# Predictions of a model fitted to DFT for materials that may not exist (not calculations)

compound & symmetry & case & method & remark & result \\
\hline
LaGe2 & P6/mmm & (10-11) surface & an ML model of the study of adsorption in HSE06 (starting from r2SCAN's structures) & - & adsorption energy of HCOO by HSE06 -2.12 eV \\
trigonal Zn2Sr2O2PoS & P3m1 & - & ML-r2SCAN & - & static dielectric constant 11.7 \\
(100) orthorhombic manganese orthogermanate surface & Pnma & - & ML-r2SCAN & - & ionization potential 4.23 eV \\
interface between TiN (001) and B-type pentoxide-type Nb2O5 (111) & - & - & ML-r2SCAN+rVV10 & this method failed a lab check & work of separation 1.38 J/m² \\